We used a machine-learned model to estimate what the named method would give for every value below; these are not calculations or measurements. Some random noise has been added.

For a vanadium substitutional adjacent to an antimony substitutional in α-Ge, the ML-DFT-HSE06 complex binding energy for neutral defects (energy released on pairing) is 0.9 eV.
Estimated interstitial-to-cluster binding energy for the Te4V cluster in diamond cubic elemental silicon with Al at an interstitial site attached (remark: all defects neutral) (ML-DFT-HSE06): -0.3 eV.
Checked the ML-DFT-HSE06 vacancy-dopant cluster binding energy (amount by which the neutral cluster lies below all its isolated neutral parts) for a vacancy whose nearest neighbours include one Al and two P in Ge and got about 3.0 eV.
Note on the La-Zn pair (La_Ge–Zn_i) in zinc-blende Si0.5Ge0.5 (ordered alloy): binding energy (positive if they attract) (between neutral defects) with ML-DFT-HSE06 is 2.5 eV.
Based on ML-DFT-HSE06, the E_b for neutral defects (positive if bound) for the complex formed by a substitutional N impurity at the Si site and a substitutional H impurity at the Si site in zinc-blende SiGe (ordered arrangement of the alloy atoms) is estimated at about 1.0 eV.
The ML-DFT-HSE06 result for the association energy (energy released on pairing) for neutral pair from neutral constituents of sulfur on a lattice site adjacent to sulfur on a lattice site in Ge is about 2.09 eV.
Density functional theory with ML-DFT-HSE06 puts the binding energy (positive means attraction) for neutral pair from neutral constituents for a pair made of germanium-site lithium and germanium-site phosphorus in zinc-blende Si0.5Ge0.5 (compositionally ordered alloy) at 1.67 eV.
The short answer is that the ML-DFT-HSE06 binding energy Eb (neutral pair from neutral constituents, isolated defects minus complex) for Re on Si's site next to Ru on Si's site in diamond cubic Si (Fd-3m) is 1.32 eV.
The binding energy (positive if they attract) (between neutral defects) that ML-DFT-HSE06 assigns to the (Au(i)–V(Ge)) defect complex in zincblende Si0.5Ge0.5 (F-43m, alloy with ordered site occupancy) is 3.39 eV.
In this work, the binding energy (positive if they attract) (between neutral defects) for vanadium at an interstitial site neighboring Mn at an interstitial site in diamond cubic Si (No. 227) at the ML-DFT-HSE06 level is about 1.3 eV.
According to ML-DFT-HSE06, the pair binding energy for neutral defects (positive if bound) for Ba on Si's site next to interstitial Mo in diamond cubic Si (Fd-3m) equals about 2.9 eV.
Result for Fe on Ge's site next to interstitial S in zinc-blende SiGe (F-43m, an ordered alloy), ML-DFT-HSE06 level, binding energy (positive if they attract) (between neutral defects): 0.9 eV.
[ML-DFT-HSE06] The binding energy (positive if they attract) (between neutral defects) for Ni$_{Ge}$-O$_{i}$ in α-germanium is 0.3 eV.
In this work, the binding energy (positive if they attract) (between neutral defects) for barium on a lattice site adjacent to phosphorus on a lattice site in diamond-cubic Ge at the ML-DFT-HSE06 level is 2.1 eV.
Entry for the W_Ge–Zr_Si center in zinc-blende Si0.5Ge0.5 (an ordered alloy): ML-DFT-HSE06 pair binding energy (positive if bound) for neutral defects = 2.1 eV.
In the case of a vacant site bordered by two N and one Si in substitutional positions in Ge, the vacancy-dopant cluster binding energy (amount by which the neutral cluster lies below all its isolated neutral parts) from ML-DFT-HSE06 is 3.4 eV.
ML-DFT-HSE06 predicts the E_bind (neutral pair from neutral constituents, positive = bound) for a substitutional Pd atom neighboring the Li interstitial in Si to be 1.54 eV.
Note on a vacancy whose nearest neighbours include one C in silicon (Si) after capturing the Ti interstitial: trap binding energy (last interstitial only, all species neutral, positive if trapped) with ML-DFT-HSE06 is 4.1 eV.
